ML estimates for materials that may not exist:

With ML-r²SCAN, we obtain for Sc and Ti on each other's sites in Sc2TiO5 [Pnma] (charge: 0) a formation energy of a close antisite pair of 1.57 eV.